Calculated results with some random noise added

compound; symmetry; case; theory; result
Ni; Fm3̄m, cubic; Ga–vacancy pair moving on the Ni sublattice, fcc; approximate r2SCAN; migration barrier for 3D percolation 1.02 eV
Si3N4; P63/m; Be migration by the interstitial mechanism, β-phase, charge +2; approximate r2SCAN; migration energy barrier along the [0 0 1] direction 0.34 eV